* InₓAl₁₋ₓAs (x = 0.8125)–InₓAl₁₋ₓSb (x = 0.25) heterointerface, strained to InP (001): ML-HSE06 + SOC (remark: this method failed a lab check) electron barrier from the first layer into the second 0.76 eV
* MgS0.4375Te0.5625/Zn0.5625Mg0.4375Se0.8125Te0.1875 on Zn0.125Cd0.875Se(001): ML-HSE06 + SOC (remark: this method failed a lab check) electron barrier from the first layer into the second -0.58 eV
* AlAs–AlSb heterointerface, strained to GaAs (001): ML-HSE06 + SOC (remark: this method failed a lab check) electron barrier from the first layer into the second -0.12 eV
* MgS–Si₁₋ₓGeₓ (x = 0.03125) heterointerface, strained to Si (001): ML-HSE06 + SOC (remark: this method failed a lab check) electron barrier from the first layer into the second -0.58 eV